This document contains no calculations or measurements, only machine-learned estimates of what each named method would give. Some random noise has been added.

Evaluating the association energy (neutral defects, energy cost of separating the pair) for a B_Cd-Au_i pair in CdTe with surrogate HSE06 gives 0.74 eV.
Note on a substitutional boron atom located at the Si(001)/a-In₀.₈Nb₀.₂O₁.₇ boundary (remark: an idealized interface; a learned potential made the glass): dopant segregation energy (positive if the dopant prefers the semiconductor interior to every interface site) with surrogate r2SCAN is about -0.5 eV.
Next is a single iron atom replacing Mo next to chlorine on the S sublattice in 1L-MoS₂, where surrogate HSE06 puts the binding energy (cost of moving the two defects far apart, all species neutral) at about 2.76 eV.
Density functional theory with surrogate HSE06 puts the binding energy (energy cost of separating the pair) for neutral defects for an oxygen–ruthenium defect pair (O_S–Ru_i) in 2H-MoS2 at about 0.6 eV.
This section concerns Mo in an interstitial position paired with Pt in an interstitial position in diamond-cubic Ge (No. 227), whose binding energy (positive if they attract) (between neutral defects) in surrogate HSE06 is 1.2 eV.
Estimated pair binding energy (neutral defects, energy cost of separating the pair) for S on N's site next to interstitial Au in BN (F-43m) (surrogate HSE06): about 3.6 eV.
Entry for Zr on N's site next to interstitial Pd in Si2N2O (Cmc21): surrogate HSE06 binding energy E_b for neutral defects (energy released on pairing) = 4.4 eV.
The surrogate HSE06 functional places the interstitial-to-cluster binding energy for diamond-cubic Ge (Fd$\bar{3}$m) containing a single iron interstitial attached to the vacancy-dopant cluster Se3V (remark: all defects neutral) at about 2.0 eV.
Evaluating the work of separation (relaxed, with the impurity staying on whichever surface gives the lower energy) for Ag(001) deposited over nitrogen impurities at 3.5e14 cm⁻² on TeO₂(101) (remark: this method failed a lab check: a work of adhesion's change between two substrates) with surrogate r2SCAN+rVV10 gives 0.64 J m-2.
The relaxed work of separation (cost per unit area of detaching the film, with the impurity on the more favourable face) obtained with surrogate r2SCAN for the CuAu(101)/WSi₂(101) boundary decorated with hydrogen at a dose of 9.3e14 cm^-2 (remark: not checked against measurements) is about 1.45 J m-2.
Q: What is the surrogate HSE06 pairing energy (neutral pair from neutral constituents, positive means attraction) for interstitial Fe next to interstitial Na in zinc-blende CdTe (F-43m)? A: 1.11 eV.
